| Crystal | Symmetry | Case | Functional | Remark | Result |
|---|---|---|---|---|---|
| K$_3$La$_2$AcSe$_6$ | C2/m | neutral vacancy on the actinium sublattice, under actinium-rich conditions | ML-DFT-r2SCAN | - | formation energy E$_f$ 9.02 eV |
| Al0.125Ga0.875N/In0.375Al0.625N on Al0.1875Ga0.8125N(10−10) | - | - | ML-HSE06+SOC | this method failed a lab check | conduction band lineup (second layer measured from the first layer) -0.53 eV |
| In0.3125Ga0.6875As/Zn0.3125Cd0.6875S on GaAs(001) | - | - | ML-HSE06+SOC | this method failed a lab check | valence band lineup (first layer measured from the second layer) 1.55 eV |
| cubic Al(111)/trigonal GeO$_2$(10$\bar{1}$0) junction, lattice match 2 | - | - | ML-r2SCAN+rVV10 | this method failed a lab check | work of separation W$_{sep}$ 2.51 J/m2 |
| Hf$_5$TaC$_4$ | C2/m | - | ML-r2SCAN+rVV10 | - | predicted bandgap energy 0.00 eV |
| CuHgAlTe$_3$ | C222$_1$ | - | ML-DFT-HSE06 | - | electronic dielectric constant 9.0 |
| a-HfO$_2$–CoPt interface, interfacial oxygen 7 nm⁻² | - | - | ML-DFT-r2SCAN | a learned potential made the glass; this method failed a lab check | effective work function (EWF) 5.88 eV |
| Pm-3m TaIr3(111) on P3121 Te(10-10) | - | - | ML-r2SCAN+rVV10 with HSE06 band edges | this method failed a lab check | barrier height Φ$_{Bn}$ 0.24 eV |